Within ML-r2SCAN, Cs2LiFe(CN)6(111) surface (Fm-3m) is found to have an ionization potential of 6.20 eV.
Within ML-HSE06, an O-on-P substitution (OP) in Sr3Ga2P4 (C2/c) (remark: further charges may be stable) is found to have an ε(0/-) − E_v of 1.12 eV.
Ca2Ni4GaSi3 (P-4m2) was studied in ML-r2SCAN, where its shear modulus of elasticity equals 49 GPa.
monolayer BiOCl on CoSi2(111) was studied in ML-r2SCAN+rVV10, where its ideal work of separation (unrelaxed) equals 0.26 J m⁻².
Fm-3m CdF2(110) on Fd-3m Ge(100) was studied in ML-r2SCAN+rVV10 with HSE06 band edges, where its valence band offset E_v(CdF2) − E_v(Ge) equals -4.98 eV.
Ag2Rh(110) surface (I4/mmm) was studied in ML-r2SCAN, where its surface energy per unit area equals 1.25 J m⁻².
a cubic RuAl(100)/ε-ZnO2H2(001) Schottky contact was studied in ML-r2SCAN+rVV10 with HSE06 band edges (remark: this method failed a lab check), where its Schottky barrier height for electrons equals 1.38 eV.
Within ML-r2SCAN+rVV10 with HSE06 band edges, F-43m InAs(110) on Fm-3m Na2Te(111) is found to have a valence band offset E_v(InAs) − E_v(Na2Te) of 0.57 eV.